Surrogate-model predictions for materials that may not exist:

Crystal	Symmetry	Case	Functional	Result
YZrAu2	Cmcm	(112) surface	ML-RPBE	energy of hydrogen adsorption with the revised Perdew–Burke–Ernzerhof (RPBE) functional -0.64 eV
ordered AlP$_{0.125}$As$_{0.875}$	F$\bar{4}$3m, #216	(110) face	ML-RPBE	energy of hydrogen adsorption with the revised Perdew–Burke–Ernzerhof (RPBE) functional 0.66 eV
CuHgSe$_2$	R3m, #160	(11$\bar{2}$0) face	ML-RPBE	energy of hydrogen adsorption with the revised Perdew–Burke–Ernzerhof (RPBE) functional -0.05 eV
Ga$_4$ZrC$_4$	P$\bar{3}$m1, #164	(0001) face	ML-RPBE	energy of nitrogen adsorption with the revised Perdew–Burke–Ernzerhof (RPBE) functional 1.62 eV
Mg5VIr6	Immm	(123) surface	an ML model of the study of adsorption in HSE06+D4 (starting from r²SCAN's structures)	HSE06-D4 E$_{ad}$ of S -2.81 eV
ErNi2ScO5(011) slab	P-1	-	ML-RPBE	ΔE$_{ads}$(CO) at the RPBE level -0.68 eV
B$_2$GeO$_5$	Cmc2$_1$, #36	(310) face	ML-r2SCAN	O adsorption energy (r2SCAN) 2.92 eV
AlZnAu	F$\bar{4}$3m, #216	(111) face	an ML model of the study of adsorption in HSE06 (starting from r²SCAN's structures)	HSE06 adsorption energy of HCOO -2.29 eV